{"formula": "magnesium orthogermanate", "sg": "Pnma, no. 62", "case": "Li atom occupying a Mg lattice site", "xc": "ML-DFT-HSE06", "remark": "further charges may be stable", "E(0/1−) - E_VBM [eV]": 0.99}
{"formula": "ZnSe", "sg": "F-43m", "case": "Si on Zn's site", "xc": "ML-r2SCAN with HSE06 band edges", "remark": "further charges may be stable", "E(0/1−) - E_VBM [eV]": 2.55}
{"formula": "lanthanum gallate", "sg": "R3c, no. 161", "case": "Li atom occupying a La lattice site", "xc": "ML-r2SCAN with HSE06 band edges", "remark": "further charges may be stable", "E(0/1−) - E_VBM [eV]": 0.91}
{"formula": "In₂O₅Sn", "sg": "Cmcm, no. 63", "case": "N atom occupying an O lattice site", "xc": "ML-r2SCAN with HSE06 band edges", "remark": "further charges may be stable", "E(0/1−) - E_VBM [eV]": 1.58}
{"formula": "K2Na2CdP2", "sg": "R-3m", "case": "P vacancy", "xc": "ML-r2SCAN with HSE06 band edges", "remark": "further charges may be stable", "E(0/1−) - E_VBM [eV]": 1.82}
{"formula": "magnesium cyanamide", "sg": "P6₃/mmc, no. 194", "case": "S atom occupying a N lattice site", "xc": "ML-DFT-HSE06", "remark": "further charges may be stable", "E(0/1−) - E_VBM [eV]": 3.00}
{"formula": "germanium diselenide", "sg": "I4̄2d, no. 122", "case": "Sb atom occupying a Ge lattice site", "xc": "ML-r2SCAN+rVV10 with HSE06 band edges", "remark": "further charges may be stable", "E(0/1−) - E_VBM [eV]": 1.23}
{"formula": "Cd₂MgTe₃", "sg": "Cc, no. 9", "case": "Te antisite on the Cd site", "xc": "ML-r2SCAN+rVV10 with HSE06 band edges", "remark": "further charges may be stable", "E(0/1−) - E_VBM [eV]": 1.53}
{"formula": "InAlO3", "sg": "P63/mmc", "case": "Au on Al's site", "xc": "ML-DFT-HSE06", "remark": "further charges may be stable", "E(0/1−) - E_VBM [eV]": 2.76}
{"formula": "gallium niobate", "sg": "C2/m, no. 12", "case": "Ti atom occupying a Nb lattice site", "xc": "ML-r2SCAN with HSE06 band edges", "remark": "further charges may be stable", "E(0/1−) - E_VBM [eV]": 1.32}
{"formula": "Be₂CdHg₂Se₆Zn", "sg": "F4̄3m, no. 216", "case": "Li atom occupying a Zn lattice site", "xc": "ML-DFT-HSE06", "remark": "further charges may be stable", "E(0/1−) - E_VBM [eV]": 0.04}
{"formula": "BaBeCu4Si2Se8", "sg": "P21/m", "case": "F on Se's site", "xc": "ML-DD-RSH-CAM", "remark": "further charges may be stable", "E(0/1−) - E_VBM [eV]": 1.71}